Rough figures, taken from calculations and perturbed at random

approximate r²SCAN run on θ-Al2O3 in No. 12, platinum interstitial migration, charge state 0 finished: migration barrier (along [0 1 0]) = 0.96 eV